Rough figures, taken from calculations and perturbed at random.

The partitioning energy (bulk In0.5Al0.5As minus bulk InP) that approximate r2SCAN meta-GGA assigns to B_Al or B_In at the In0.5Al0.5As/InP(001) interface (1.43×10¹⁴ cm⁻²) is about 0.2 eV.
The entry for the cobalt Σ5(310) boundary with an interstitial carbon impurity at site #1 records the approximate r2SCAN (VASP, cutoff ev: 450, mesh ang: 32) E_seg per defect as -0.9 eV.
The approximate r2SCAN meta-GGA segregation free energy at grain boundaries (ΔF_seg) for Mo alloyed with Pd (T = 900 K) is -1.17 eV.
We report the approximate r2SCAN meta-GGA migration barrier in all three dimensions for the nitrogen–vacancy pair moving on the oxygen sublattice in corundum alumina (q=+1) as about 2.79 eV.
We report the approximate HSE06 hybrid DFT migration barrier height along [0 1 0] for Ta migration by the interstitial mechanism in Ga2O3 (C2/m, β-phase, charge +5) (remark: In r2SCAN a form with the displaced host atom further from the guest, or the host further rearranged, lies up to 0.3 eV below the lowest compact form; The r2SCAN search in 240 sites also met a path whose top is at only about 1.6 eV) as about 1.11 eV.
For a vacancy of O next to a vacancy of Zn in InGaZnO4 (P2/m, an ordered alloy), the approximate PBE0 Eb (energy cost of separating the pair) for (V_O-V_Zn)⁺ from V_O²⁺ + V_Zn⁻ is 1.23 eV.
The approximate r2SCAN meta-GGA data give the vacancy formation energy for the vanadium–vacancy pair moving on the copper sublattice in fcc copper as 1.20 eV.
Note on the In-doped a-Ti0.50(Si,Ge)0.50/Si0.5Ge0.5 contact (sample 7, dopant on Ge site 3 in plane 2, with 1 Ge and 3 Si neighbors): electron Schottky barrier shift ΔφBn with approximate r2SCAN (Ansatz, unrelaxed, spin orbit: False) is about 0.56 eV.
The approximate r2SCAN meta-GGA prediction for the minimum computed energy of the pair at 4.37 Å relative to the pair at its shortest separation (total charge +2) of a germanium substitutional on aluminum complexed with a germanium substitutional on aluminum in wurtzite aluminum nitride is -0.2 eV.
Using approximate r2SCAN meta-GGA, we find that the upper limit on E_mig for 3D diffusion for Ni_i migration in orthorhombic yttrium fluoride (q=+2, unpaired electrons: 2) is about 2.14 eV.
This section concerns a Σ5(310) GB in Mo with B substituted at the compressed site, whose E_seg per defect in approximate LDA (VASP, on a learned potential's structure, mesh ang: 32) is -4.52 eV.
According to approximate r2SCAN+rVV10, the unrelaxed work of separation W_sep for the ZrSe3 monolayer/Mo (110) interface (remark: the sheet didn't stay whole) equals about 2.11 J/m^2.
What does approximate r2SCAN (Ansatz, unrelaxed) give for the electron Schottky barrier shift ΔφBn of the As-on-Si defect in atomic layer 3 (site 1, next to 4 Si atoms) of the Si/amorphous Ti0.33Si0.67 junction, sample 4? -0.8 eV.
